YHo(PO4)2 (I-4m2) | ML-DFT (r2SCAN) | ionic permittivity 5
triclinic KSr2Si4O10F (P-1), T = 300 K | ML-DFT (r2SCAN) | percentage share of four-phonon interactions in the scattering of heat-conducting phonons 19
monoclinic ordered Cs2K0.4Na0.6TlCl6 (P21/c) | ML-r2SCAN+rVV10 shifted to the HSE06 gap | η_max of an ideal 0.5 μm thick solar cell (direct transitions only) 2 %
CaZr4N5 (Immm) | ML-DFT (r2SCAN) | phonon contribution to the Helmholtz free energy (T = 1000 K) -215 meV per atom